Estimates for ideal, clean interfaces

At the surrogate r2SCAN+rVV10 level, LaRh₂(111) (Fd-3m) on a MgB₉N(0001) (R-3m) substrate (remark: this method failed a lab check: work of separation) shows an interfacial work of separation of 3.13 J/m^2.